* Tb8ScTa3 (space group I4/mmm): ML-DFT-r2SCAN B0 55 GPa